Estimates for ideal, clean interfaces

| crystal | theory | remark | work of separation [J/m^2] |
|---|---|---|---|
| Ni₂Si (101) deposited on Ru (10-10) | ML-estimated r²SCAN+rVV10 | - | 4.89 |
| PdGe (101) deposited on Zn (0001) | ML-estimated r²SCAN+rVV10 | - | 1.76 |
| KI (100) deposited on cubic C (110) | ML-estimated r²SCAN+rVV10 | - | 0.41 |
| SrHg (100) deposited on Cu (111) | ML-estimated r²SCAN+rVV10 | - | 2.07 |
| Be (10-11) deposited on Ta (110) | ML-estimated r²SCAN+rVV10 | - | 4.27 |
| Ir₃Si (110) deposited on TaTe₂ (20-1) | ML-estimated r²SCAN+rVV10 | - | 1.82 |
| Fe₃Al (111) deposited on HfB₂ (0001) | ML-estimated r²SCAN+rVV10 | - | 4.44 |
| Fd-3m YRh2(100) on Pnma Cd2GeAs4(001) | ML-estimated r²SCAN+rVV10 | this method failed a lab check: work of separation | 2.69 |
| TaN (11-20) (P-6m2) deposited on RbErO₂ (0001) | ML-estimated r²SCAN+rVV10 | this method failed a lab check: work of separation | 0.41 |
| P63/mmc Zn(0001) on Fm-3m Co2MnAl(111) | ML-estimated r²SCAN+rVV10 | - | 3.22 |
| Ru₇B₃ (11-20) deposited on ScPt (110) | ML-estimated r²SCAN+rVV10 | - | 3.92 |
| P-3m1 TiSe2(0001) on Fm-3m TaC(100) | ML-estimated r²SCAN+rVV10 | - | 1.11 |
| Er₂O₂Se (0001) deposited on GdVO₄ (100) | ML-estimated r²SCAN+rVV10 | - | 1 |
| Fm-3m Ag(111) on I4/mcm Hf2Ge(112) | ML-estimated r²SCAN+rVV10 | - | 2.46 |
| Ag₃Sn (001) deposited on TiO (001) | ML-estimated r²SCAN+rVV10 | - | 1.95 |
| Sr-terminated orthorhombic perovskite-type SrSnO₃ (010) covered by TiAl (101) | ML-estimated r²SCAN+rVV10 | this method failed a lab check: a work of adhesion's change between two substrates | 1.27 |
| V₃Ge (111) deposited on ZrTe₂ (0001) | ML-estimated r²SCAN+rVV10 | - | 2.23 |
| Fm-3m HfN(100) on Pm-3m FeNi3(100) | ML-estimated r²SCAN+rVV10 | - | 3.35 |
| MoSi₂ (001) deposited on YH₂ (111) | ML-estimated r²SCAN+rVV10 | - | 2.49 |
| HfMo₂ (110) deposited on ZnSnF₆ (01-12) | ML-estimated r²SCAN+rVV10 | this method failed a lab check: work of separation | 2.86 |
| Pm-3m TbMg(100) on P21/m PbTi3O7(001) | ML-estimated r²SCAN+rVV10 | this method failed a lab check: work of separation | 3.51 |
| Co₂Si (001) deposited on HfSi₂ (010) | ML-estimated r²SCAN+rVV10 | - | 4.74 |
| P6/mmm YB2(11-20) on I4mm BaSrTi2O6(110) [perovskite (100)] | ML-estimated r²SCAN+rVV10 | this method failed a lab check: work of separation | 1.78 |
| YZn (100) deposited on TmTl (111) | ML-estimated r²SCAN+rVV10 | - | 2.29 |